# Machine-learning estimates for possibly hypothetical materials (not simulated directly)

When amorphous As44Zr24Se32 is calculated with ML-r2SCAN+rVV10 (remark: a learned potential made the glass), the formation energy per atom is -0.66 eV atom⁻¹.

When amorphous Y58Zr34B8 oxide is calculated with ML-r2SCAN+rVV10 (remark: a learned potential made the glass), the formation energy per atom is -3.70 eV atom⁻¹.

When melt-quenched amorphous SiO2-BaO-In2O3 (molar ratio 64.8:23.5:11.7) is calculated with ML-r2SCAN+rVV10 (remark: a learned potential made the glass), the formation energy per atom is -2.83 eV atom⁻¹.

We ran ML-r2SCAN+rVV10 on amorphous La55P45 oxynitride with 19% N (remark: a learned potential made the glass) and found that its formation energy per atom is -2.96 eV atom⁻¹.

We ran ML-r2SCAN+rVV10 on melt-quenched amorphous Ir38Sb27Se20S15 (remark: a learned potential made the glass) and found that its formation energy per atom is -0.33 eV atom⁻¹.

When a-Mg65B30Cr5 is calculated with ML-r²SCAN (remark: a learned potential made the glass), the formation energy per atom is 0.08 eV atom⁻¹.

We ran ML-r2SCAN+rVV10 on melt-quenched amorphous Se53As21Bi17Ag9 (remark: a learned potential made the glass) and found that its formation energy per atom is -0.12 eV atom⁻¹.

When melt-quenched amorphous Sb41W26Te26Ga7 is calculated with ML-r2SCAN+rVV10 (remark: a learned potential made the glass), the formation energy per atom is 0.10 eV atom⁻¹.

When a-Fe44B33Co12Nb11 is calculated with ML-r²SCAN (remark: a learned potential made the glass), the formation energy per atom is -0.07 eV atom⁻¹.

We ran ML-r2SCAN+rVV10 on melt-quenched amorphous ZnO-In2O3-WO3 (molar ratio 82.5:5.8:11.6) (remark: a learned potential made the glass) and found that its formation energy per atom is -1.72 eV atom⁻¹.

When melt-quenched amorphous HfO2-TiO2 (molar ratio 96:4) is calculated with ML-r2SCAN+rVV10 (remark: a learned potential made the glass), the formation energy per atom is -3.72 eV atom⁻¹.

We ran ML-r²SCAN on a-W88Zn12 (remark: a learned potential made the glass) and found that its formation energy per atom is 0.43 eV atom⁻¹.